Wherever a method is named below, the value is a machine-learned estimate of what it would give, not a calculation or measurement. Some random noise has been added.

Evaluating the binding energy (energy released on pairing) for neutral pair from neutral constituents for an oxygen interstitial paired with a substitutional boron impurity at the silicon site in zinc-blende Si0.5Ge0.5 (chemically ordered alloy) with ML-HSE gives 0.36 eV.
For a native boron interstitial complexed with carbon incorporated on the nitrogen sublattice (B_i–C_N) in hexagonal BN, we find the ML-HSE E_b (neutral pair from neutral constituents, energy released on pairing) to be 5.07 eV.
ML-r²SCAN puts the relaxed interfacial work of separation for an interface holding B at 10.6 atoms per nm² between Rh(111) and SrHfO₃(001) (remark: not checked against measurements) at 2.12 J/m2.
The value we adopt for the ML-r²SCAN relaxed separation work of TiAl(101)/Hf-ended SrHfO₃(101) with Cl at an areal density of 9.0 nm^-2 between film and substrate (remark: not checked against measurements) is 0.3 J/m2.
System: Cd on Zn's site next to interstitial Hf in zinc-blende ZnSe (F-43m); functional: ML-HSE; binding energy Eb (neutral pair from neutral constituents, positive means attraction): about 0.9 eV.
For the neutral binding energy (referenced to the two isolated neutral defects, positive if pairing is favoured) for a pair of adjacent defects in single-layer MoTe₂ comprising a single As atom replacing Mo and As substituting for Mo, the ML-HSE value is about 1.1 eV.
For reference, the ML-HSE binding energy (positive if they attract) (between neutral defects) for an aluminum substitutional on tin complexed with a lithium interstitial defect in cassiterite (SnO2) is 2.97 eV.
Applied to Cr on Ge's site next to Mn on Ge's site in diamond-cubic Ge (Fd-3m), ML-HSE gives the binding energy (positive if they attract) (between neutral defects) as 2.1 eV.
With the ML-HSE functional, the interstitial trapping energy (energy before capture minus energy after, neutral charge states throughout) for a vacancy with two Sb on neighbouring lattice sites in α-germanium after capturing interstitial vanadium works out to 2.39 eV.
Method: ML-r²SCAN; property: segregation energy (energy change on moving the dopant from inside the semiconductor to its most stable interface site); structure: the Ti/Si(100) heterointerface hosting the Au_i defect (remark: an idealized interface); value: -2.7 eV.
